These notes report only estimates from a machine-learned model of what the named methods would give, not calculations or measurements. Some random noise has been added.

Q: What is the surrogate HSE06 incremental interstitial binding energy for the defect in germanium made by adding an interstitial vanadium atom to a vacancy decorated with three S on adjacent substitutional sites (remark: all defects neutral)? A: 2.69 eV.
Method: surrogate r2SCAN; property: impurity-modified work of separation; structure: the Cu(111)-on-NiGe(011) (MnP structure) interface carrying 7.0e14 atoms/cm² of Cl (remark: not checked against measurements); value: 0.0 J/m2.
Method: surrogate HSE06; property: pairing energy (isolated neutral defects minus neutral pair, positive if bound); structure: Co occupying one Si site and a single Zr atom replacing Si on neighbouring sites in SiGe, ordered as zinc blende (the real alloy is random); value: 1.2 eV.
For interstitial Pt adjacent to Cl on a host lattice site in silicon (remark: all defects neutral), surrogate HSE06 gives the binding energy as about 2.6 eV.
[surrogate HSE06] The neutral-pair binding energy for F occupying one O site and H at a site normally held by O in adjacent positions in the SrTiO3 lattice is 1.7 eV.
With the surrogate r2SCAN functional, the segregation energy (dopant energy at the best interface site minus that inside the semiconductor) for the Y2Au/Si(001) heterointerface hosting substitutional N (remark: an idealized interface) works out to -3.52 eV.
At the surrogate HSE06 level, the complex binding energy (sum of the two neutral formation energies minus that of the neutral pair) for Sc at a site normally held by Te with Mg occupying one Te site as its nearest neighbour in monolayer MoTe2 is 0.7 eV.
With surrogate r2SCAN, the best-site segregation energy for Al on the Si sublattice located at the Si(001)/Yb boundary (remark: an idealized interface) is about -1.30 eV.
Surrogate HSE06 predicts the pair binding energy for the 1NN complex of a vacancy on the Al sublattice with a single Pd atom replacing Al in α-Al2O3 (remark: all defects neutral) to be about 1.8 eV.
